Estimates for ideal, clean interfaces

Crystal, Method, Remark, Separation work [J/m²]
monoclinic NbAs₂(20-1) grown on bcc V(100), ML-r2SCAN+rVV10, -, 3.81
bcc Li(100) grown on cubic Lu₂Ti₂O₇(110), ML-r2SCAN+rVV10, this method failed a lab check: work of separation, 1.4